Machine-learning estimates, not calculations

[ML-estimated HSE06] monoclinic HfO2 in P21/c, In_Hf substitutional defect directly beside the Nb_Hf substitutional defect (remark: shallow levels aren't counted): position of the 0/-1 level above the VBM = 4.02 eV
[surrogate r2SCAN] zinc-blende GaAs, interstitial Pd atoms in the +1 charge state: diffusion barrier = 0.29 eV
[surrogate HSE06] 4H-SiC in P63mc, B_C-Li_C pair (remark: shallow levels aren't counted): transition level for +2/+1 relative to the VBM = 0.31 eV
[surrogate HSE06] theta-Al2O3 in C2/m, nearest-neighbor pair of a Mn atom occupying an Al site and a Ga atom occupying an Al site (remark: shallow levels aren't counted): transition level for +2/+1 relative to the VBM = 0.55 eV